compound & space group & system & method & remark & result \\
\hline
Mg$_{15}$Po$_{4}$Se$_{11}$ & #4 & (101) facet & ML-r2SCAN & - & surface energy 0.41 J/m² \\
PdFe & Pm-3m & (211) surface & ML-LDA & - & work function 4.77 eV \\
H$_{18}$C$_{22}$IO$_{3}$ & #221 & - & ML-r2SCAN+rVV10 & - & estimated band gap 0.41 eV \\
PtNi$_{3}$Mo & #2 & (21$\bar{1}$) facet & ML-r2SCAN & - & work function 5.06 eV \\
Sc$_{2}$La$_{2}$O$_{5}$ & #62 & neutral scandium-site vacancy (VSc), Sc-rich & ML-r2SCAN & - & defect formation energy 2.23 eV \\
amorphous Zr14Se86 & - & - & ML-r2SCAN with HSE06's shift & a learned potential made the glass; this method failed a lab check & estimated Tauc gap 1.43 eV \\
AlGa$_{2}$Co & #63 & (113) facet & ML-r2SCAN & - & work function 4.40 eV \\
amorphous aluminum silicon lanthanum oxynitride (Si/(Al+Si+La) = 0.32, La/(Al+Si+La) = 0.31, N/(N+O) = 0.08) & - & - & ML-r2SCAN & a learned potential made the glass & static dielectric constant 12.3 \\
In$_{4}$Ge$_{2}$Se & #166 & - & ML-r2SCAN+rVV10 & - & bulk modulus 46.6 GPa \\
Ni$_{2}$Se$_{3}$O$_{8}$ & #15 & - & ML-HSE06 & - & electronic permittivity 3.57 \\
Al$_{4}$Si$_{3}$O$_{12}$ & #2 & 300 K & ML-r2SCAN & - & isotopically pure lattice thermal conductivity 18.1 W/(m K) \\
AlNaO$_{2}$ & #14 & holmium atom occupying an aluminum lattice site (HoAl) & ML-HSE06 & further charges may be stable; 4f levels left out & transition level above valence band (+1/0) 0.83 eV \\
VP on AlGaAs2(001) & - & - & ML-r2SCAN & - & interface energy 1.51 J/m² \\
Fm-3m Pd(100) on Amm2 BaTiO3(010) & - & - & ML-r2SCAN+rVV10 & this method failed a lab check & work of separation 1.25 J/m² \\
crystalline W$_{3}$Ti–a-Al$_{2}$O$_{3}$ interface & - & - & ML-r2SCAN & a learned potential made the glass & unrelaxed work of separation 3.02 J/m² \\
Nb$_{2}$Ag$_{8}$O$_{9}$ & #2 & (111) facet & ML-r2SCAN & - & surface energy 0.55 J/m² \\